Surrogate-model predictions for materials that may not exist (not calculations).

ordered Cd₀.₇₅Zn₀.₂₅Se (P-43m), Va_Zn, in the growth that favours it most
functional: ML-r2SCAN+rVV10 with HSE06 band edges
remark: further charges may be stable
defect formation energy E^f for a mid-gap Fermi level: 1.66 eV

BaZnO2 (P3121), Br on O's site, in the growth that favours it most
functional: ML-r2SCAN with HSE06 band edges
remark: further charges may be stable
defect formation energy E^f for a mid-gap Fermi level: 1.26 eV